ML-DFT (r2SCAN) gives orthorhombic intermetallic RuAu14In (space group Amm2) a largest intraband plasma frequency of 4.8 eV.